These calculated values have been blurred a little, so none is exact

crystal & space group & case & method & remark & double donor level (2+/+) above E$_v$ [eV] \\
\hline
Hf1 O2 & Pca2$_1$, No. 29 & complex of Hf-site Sr and Hf-site Ta & approximate HSE06 & the host may rearrange around Sr_Hf–Ta_Hf(+2); the host may rearrange around Sr_Hf–Ta_Hf(+1) & 0.72 \\